Values estimated by a neural network (not calculations).

ML-r2SCAN predicts that ScHgIrGa (Pmmm) has a predicted electronic band gap of 0.00 eV.